## CoSb2Te2O4F12 in P-1
ML-r²SCAN+U+rVV10 results
bulk modulus: 25.3 GPa